Estimates for ideal, clean interfaces

With ML-estimated r2SCAN+rVV10, we obtain for Ru(0001) on WO2(111) (tugarinovite structure) (remark: this method has passed no lab check, and failed one on pairs that react) a W_sep of 2.82 J m-2.
Calculations on P63/mmc MnSb(10-11) on P63/mmc Mg(10-10) with ML-estimated r2SCAN+rVV10 yield a W_sep of 1.7 J m-2.
Calculations on TmTl(100)/α-W(110) with ML-estimated r2SCAN+rVV10 yield a W_sep of 3.26 J m-2.
Calculations on SiC(110) (F-43m)/FeSi(110) with ML-estimated r2SCAN+rVV10 yield a W_sep of 4.16 J m-2.
Calculations on Fd-3m HfW2(100) on Pm-3m LuMg(100) with ML-estimated r2SCAN+rVV10 yield a W_sep of 3.85 J m-2.
With ML-estimated r2SCAN+rVV10, we obtain for Pt(100)/CsCuO(010) (remark: this method failed a lab check: work of separation) a W_sep of 0.86 J m-2.
Calculations on Mo3Ge(110)/ThS2(011) with ML-estimated r2SCAN+rVV10 (remark: this method failed a lab check: work of separation) yield a W_sep of 2.37 J m-2.
With ML-estimated r2SCAN+rVV10, we obtain for Sr(001) on YSi(111) (CrB structure) (remark: this method has passed no lab check, and failed one on pairs that react) a W_sep of 1.08 J m-2.
With ML-estimated r2SCAN+rVV10, we obtain for Pd2Si(0001)/hexagonal C(0001) a W_sep of 0.54 J m-2.
With ML-estimated r2SCAN+rVV10, we obtain for AuBr(001)/rhombohedral LaAlO3(10-14) a W_sep of 0.29 J m-2.
Calculations on PdSi(011)/TaN(11-20) (P-6m2) with ML-estimated r2SCAN+rVV10 yield a W_sep of 2.93 J m-2.
Calculations on Pm-3m NiAl(111) on I-42d AgInS2(101) with ML-estimated r2SCAN+rVV10 (remark: this method failed a lab check: work of separation) yield a W_sep of 1.68 J m-2.
With ML-estimated r2SCAN+rVV10, we obtain for R-3m Ti8C5(01-15) on Cmmm Ta5B6(010) a W_sep of 4.52 J m-2.
Calculations on Pm-3m LaCd(110) on Pnma SrZnO2(100) with ML-estimated r2SCAN+rVV10 (remark: this method failed a lab check: work of separation) yield a W_sep of 1.72 J m-2.
Calculations on Pnma ThSe2(101) on Fm-3m Cs2TeCl6(110) with ML-estimated r2SCAN+rVV10 yield a W_sep of 0.25 J m-2.
With ML-estimated r2SCAN+rVV10, we obtain for Pnma TiSi(001) on F-43m AlSb(110) (remark: this method failed a lab check: work of separation) a W_sep of 1.22 J m-2.
Calculations on TbZn(100)/Hf2N2S(01-11) with ML-estimated r2SCAN+rVV10 (remark: this method failed a lab check: work of separation) yield a W_sep of 2.27 J m-2.
Calculations on LuRh2(100)/RbNdO2(0001) with ML-estimated r2SCAN+rVV10 (remark: this method failed a lab check: work of separation) yield a W_sep of 0.71 J m-2.
Calculations on WC(11-20)/CoAl(110) with ML-estimated r2SCAN+rVV10 yield a W_sep of 4.19 J m-2.
Calculations on PtSn2(110)/In(110) with ML-estimated r2SCAN+rVV10 yield a W_sep of 1.2 J m-2.
With ML-estimated r2SCAN+rVV10, we obtain for tetragonal MoO2(101)/Ir(111) a W_sep of 2.77 J m-2.
Calculations on Tc(10-11)/hexagonal BN(0001) with ML-estimated r2SCAN+rVV10 (remark: this method failed a lab check: work of separation) yield a W_sep of 1.11 J m-2.
Calculations on Fe(110) on Al-ended Ti2AlC(0001) (211 MAX structure) with ML-estimated r2SCAN+rVV10 (remark: this method has passed no lab check, and failed one on pairs that react) yield a W_sep of 3.87 J m-2.
With ML-estimated r2SCAN+rVV10, we obtain for Sr3As4(110)/CuCrO2(1-102) a W_sep of 1.01 J m-2.
With ML-estimated r2SCAN+rVV10, we obtain for Co2MnSi(110)/Pt2Si(101) a W_sep of 3.16 J m-2.
Calculations on Co(0001) on YAlO3(010) (orthorhombic perovskite structure) with ML-estimated r2SCAN+rVV10 (remark: this method failed a lab check: a work of adhesion's change between two substrates) yield a W_sep of 1.98 J m-2.
With ML-estimated r2SCAN+rVV10, we obtain for WC(10-10)/CdSiAs2(110) (remark: this method failed a lab check: work of separation) a W_sep of 1.7 J m-2.
With ML-estimated r2SCAN+rVV10, we obtain for P6/mmm YCu5(10-10) on I4/mcm Cr5B3(101) a W_sep of 3.91 J m-2.
Calculations on WC(11-20)/Ti3AlC(111) with ML-estimated r2SCAN+rVV10 yield a W_sep of 5.93 J m-2.
With ML-estimated r2SCAN+rVV10, we obtain for P4/nmm ZrSiS(001) on R-3m Sb2Te2Se(0001) (remark: this method failed a lab check: work of separation) a W_sep of 0.31 J m-2.
Calculations on Nb4O5(100)/ScPt(110) with ML-estimated r2SCAN+rVV10 yield a W_sep of 3.28 J m-2.
With ML-estimated r2SCAN+rVV10, we obtain for YNiBi(100)/HfSe2(0001) a W_sep of 0.94 J m-2.